Estimated by a model fitted to DFT

Q: What does ML-HSE06 give for the N_Si-Na_i complex in diamond cubic Si in Fd-3m?
A: The stabilization energy of the pair in N_Si(0) + Na_i(+1) → N_Si–Na_i(+1) is 0.31 eV.

Q: What does surrogate HSE06 give for Be substituting for B immediately neighbouring a single Ga atom replacing B in h-BN in P63/mmc (remark: shallow levels aren't counted)?
A: The transition level above valence band (0/-1) is 1.2 eV.

Task: estimate the surrogate HSE06 result for the nearest-neighbour configuration of Cu at an interstitial site and a single Mn interstitial in rock-salt MgO.
Answer: fixed-charge binding energy for Cu_i(+1) + Mn_i(0) → Cu_i–Mn_i(+1) 0.59 eV

Q: What does estimated HSE06 give for a nearest-neighbor pair of Si in place of one O atom and Mn at a Sn site in rutile SnO2 in P42/mnm?
A: The E_B (neutral) is 1.46 eV.

Task: estimate the ML-predicted HSE06 result for a nearest-neighbor pair of a F atom at an interstitial site and substitutional W on the Ga sublattice in wurtzite GaN.
Answer: binding energy of the pair in charge state +2 1.69 eV

Task: estimate the estimated r2SCAN result for the Hf interstitial with charge +2 in zinc-blende ZnTe.
Answer: diffusion barrier 1.36 eV

Task: estimate the estimated HSE06 result for one Sr atom in place of a host Si atom and interstitial Si side by side in 4H-SiC.
Answer: complex binding energy with E_F at the valence band's top 1.07 eV

Task: estimate the ML-predicted HSE06 result for Fe on Al's site next to K on Al's site in wurtzite AlN in P63mc (remark: shallow levels aren't counted).
Answer: +2/+1 level relative to the VBM 0.15 eV

Task: estimate the surrogate HSE06 result for the N interstitial and Hf at a site normally held by Ga side by side in β-Ga2O3 (remark: shallow levels aren't counted).
Answer: +2/+1 level relative to the VBM 1.82 eV

Q: What does surrogate HSE06 give for rhenium on the zirconium site paired with strontium in place of one zirconium atom in monoclinic ZrO2 in P21/c (remark: shallow levels aren't counted)?
A: The thermodynamic -2/-3 level above the valence band is 5.12 eV.

Q: What does ML-estimated HSE06 give for Ge interstitial in the +4 charge state in SnO in P4/nmm (tetragonal)?
A: The rate-limiting migration barrier is 1.26 eV.

Task: estimate the ML-estimated HSE06 result for S occupying one O site next to P at a site normally held by Al in rhombohedral LaAlO3.
Answer: pair binding energy at total charge +2 0.47 eV

Task: estimate the ML-predicted HSE06 result for one Li atom in place of a host In atom next to the Re_Zn substitutional defect in crystalline InGaZnO4, with Ga and Zn ordered in rows (remark: shallow levels aren't counted).
Answer: +3/+2 thermodynamic level (from VBM) 0.33 eV

Q: What does ML-estimated r2SCAN give for mobile interstitial Br [+1] in orthorhombic YF3?
A: The migration barrier is 0.88 eV.

Q: What does ML-predicted HSE06 give for Br_int carrying total charge +1 in YOF (rhombohedral)?
A: The migration enthalpy is 1.25 eV.

Task: estimate the ML-predicted HSE06 result for the In_O substitutional defect as a nearest neighbour of the W-on-In substitution in bixbyite In2O3 in Ia-3 (remark: shallow levels aren't counted).
Answer: +6/+2 thermodynamic level (from VBM) 0.94 eV

Q: What does surrogate HSE06 give for a nearest-neighbor pair of an O_i interstitial and a Lu atom occupying a Zr site in HfZrO4 in Pc (an ordered alloy) (remark: shallow levels aren't counted)?
A: The transition level above valence band (+1/-1) is 1.15 eV.

Q: What does estimated HSE06 give for Ge replacing a Si atom next to Nb substituting for Si in α-quartz SiO2 in P3221 (remark: shallow levels aren't counted)?
A: The location of ε(+1/0) above the valence band edge is 4.47 eV.

Q: What does ML-predicted HSE06 give for Fe at an interstitial site and the Mn interstitial on neighbouring sites in zircon-type HfSiO4 (remark: shallow levels aren't counted)?
A: The thermodynamic +4/+3 level above the valence band is 1.93 eV.

Task: estimate the surrogate HSE06 result for Ca occupying one Al site as a nearest neighbour of the F interstitial in θ-Al2O3 (remark: shallow levels aren't counted).
Answer: thermodynamic charge transition level (-1/-2) from the valence band 2.2 eV

Q: What does ML-HSE06 give for Sn in interstitial configuration with charge 0 in ZrSiO4 in I41/amd (zircon-type)?
A: The kinetic barrier to long-range diffusion is 0.44 eV.

Q: What does ML-estimated HSE06 give for Ni on C's site next to S on C's site in diamond (C)?
A: The stabilization energy of the pair in Ni_C(-1) + S_C(0) → Ni_C–S_C(-1) is 3.84 eV.

Task: estimate the estimated DFT-HSE06 result for the complex formed by a substitutional nitrogen impurity at the oxygen site and a vanadium interstitial defect in monoclinic HfO2 in #14 (remark: shallow levels aren't counted).
Answer: ε(4+/5+) − Ev 0.82 eV

Q: What does ML-HSE06 give for a nearest-neighbor pair of a Be_i interstitial and a tin atom occupying a germanium site in alpha-quartz GeO2 in P3121?
A: The binding energy for E_F pinned at the host's own trapped hole's level is 0.08 eV.

Task: estimate the ML-hybrid DFT (HSE06) result for a missing germanium atom next to a vanadium interstitial defect in zinc-blende Si0.5Ge0.5 in F-43m, No. 216 (ordered mixed crystal) (remark: shallow levels aren't counted).
Answer: transition level above valence band (0/-1) 0.35 eV

Q: What does estimated HSE06 give for Ge atom at an interstitial site, q = +2 in WSe2 in P63/mmc (bulk 2H)?
A: The migration energy is 1.28 eV.

Q: What does surrogate HSE06 give for the Y-on-W substitution and a single B atom replacing W on neighbouring sites in tungstenite (WS2) in P63/mmc?
A: The complex binding energy, B_W(0) + Y_W(0) → B_W–Y_W(0) is 1.49 eV.

Q: What does ML-estimated HSE06 give for a single Ta atom replacing Be immediately neighbouring substitutional Ag on the Be site in wurtzite BeO in P63mc (remark: shallow levels aren't counted)?
A: The -1/-2 transition level relative to the CBM (downward) is 1.58 eV.

Task: estimate the estimated HSE06 result for a C atom occupying a La site next to Ga on the La site in hexagonal La2O3.
Answer: binding energy (attraction positive) for C_La(-3) + Ga_La(0) → C_La–Ga_La(-3) 0.71 eV

Task: estimate the ML-predicted HSE result for a defect pair of an interstitial Na atom and an interstitial vanadium atom in zinc blende gallium phosphide.
Answer: pair binding energy for Naᵢ[+] + vanadiumᵢ[0] ⇌ (Naᵢ-vanadiumᵢ)[+] (> 0 is attractive) 0.26 eV

Q: What does ML-HSE06 give for P at a Se site beside Mo at a Zn site in zinc-blende ZnSe?
A: The binding energy (positive if they attract) (between neutral defects) is 1.94 eV.

Q: What does surrogate r2SCAN give for interstitial Co with charge +3 in InGaAs2 (ordered zinc-blende)?
A: The migration energy is 0.74 eV.